# A fitted model's guesses for real and hypothetical materials (not calculations)

LuSn3Sb9Ru4 (Cmmm) by ML-r2SCAN -> opaque-surface solar absorptance α_sol 49.0 %
Sr2PdSn3 (Cm, monoclinic) by ML-r2SCAN -> opaque-surface solar absorptance α_sol 45.5 %
La3Zn4Al4 (Immm, orthorhombic) by ML-r2SCAN -> opaque-surface solar absorptance α_sol 42.5 %
VMoCuY (Cm, monoclinic) by ML-r2SCAN -> opaque-surface solar absorptance α_sol 38.9 %
Mg3Cu2In (C2/m) by ML-r2SCAN -> opaque-surface solar absorptance α_sol 23.5 %
ordered SnTe0.5Se0.5 (R-3m, rhombohedral) by ML-r2SCAN+rVV10 -> opaque-surface solar absorptance α_sol 33.6 %
Al6GaPd27Pt2 (P4/mmm) by ML-r2SCAN -> opaque-surface solar absorptance α_sol 32.8 %
Ca4MgGe8 (P42/m, tetragonal) by ML-r2SCAN -> opaque-surface solar absorptance α_sol 42.9 %
NaTaW2N4 (P63/mmc) by ML-r2SCAN+rVV10 -> opaque-surface solar absorptance α_sol 62.8 %
La6ScPd2Rh (P-6, hexagonal) by ML-r2SCAN -> opaque-surface solar absorptance α_sol 38.4 %
ScPdB4 (Pbam, orthorhombic) by ML-r2SCAN -> opaque-surface solar absorptance α_sol 49.3 %
Ta2ZnP2Al3 (P-4m2, tetragonal) by ML-r2SCAN -> opaque-surface solar absorptance α_sol 50.5 %
LiAg2MoBr8 (P2/m, monoclinic) by ML-r2SCAN+rVV10 -> opaque-surface solar absorptance α_sol 78.6 %
Sr2FeIn (P-6m2, hexagonal) by ML-r2SCAN -> opaque-surface solar absorptance α_sol 44.0 %
Hf2InB (P63/mmc) by ML-r2SCAN -> opaque-surface solar absorptance α_sol 48.7 %
Cu2CaAg2 (P4/mbm) by ML-r2SCAN -> opaque-surface solar absorptance α_sol 28.5 %
Ba2AuIn7 (P4mm, tetragonal) by ML-r2SCAN -> opaque-surface solar absorptance α_sol 37.7 %
CoIrZnNi (I-4m2, tetragonal) by ML-r2SCAN -> opaque-surface solar absorptance α_sol 34.4 %
Cu2ZrSi (Cmcm, orthorhombic) by ML-r2SCAN -> opaque-surface solar absorptance α_sol 46.0 %
CaRh6Sn3Si (P-6m2, hexagonal) by ML-r2SCAN -> opaque-surface solar absorptance α_sol 43.6 %
Ni2RuAs (Cmcm) by ML-r2SCAN -> opaque-surface solar absorptance α_sol 38.3 %
ScPdP (P-6m2, hexagonal) by ML-r2SCAN -> opaque-surface solar absorptance α_sol 53.8 %
VSb7 (Fm-3m, cubic) by ML-r2SCAN -> opaque-surface solar absorptance α_sol 27.1 %
La3YZrSi2 (Cm) by ML-r2SCAN+rVV10 -> opaque-surface solar absorptance α_sol 43.6 %
Cu5Sb (Cmmm, orthorhombic) by ML-r2SCAN -> opaque-surface solar absorptance α_sol 28.6 %
Sc6HgTe5 (C2/m, monoclinic) by ML-r2SCAN+rVV10 -> opaque-surface solar absorptance α_sol 57.9 %
Sc3MgHf2 (P4/mmm, tetragonal) by ML-r2SCAN -> opaque-surface solar absorptance α_sol 40.9 %
SrCaMgAl (P1, triclinic) by ML-r2SCAN -> opaque-surface solar absorptance α_sol 36.1 %
CoPd5 (P-62m, hexagonal) by ML-r2SCAN -> opaque-surface solar absorptance α_sol 29.6 %
Ag2Mn9Al (P4/mmm) by ML-r2SCAN -> opaque-surface solar absorptance α_sol 42.3 %
Mg2Sc2Bi3 (P4/nmm) by ML-r2SCAN -> opaque-surface solar absorptance α_sol 51.9 %
La6Bi5Sb (C2/m, monoclinic) by ML-r2SCAN+rVV10 -> opaque-surface solar absorptance α_sol 60.6 %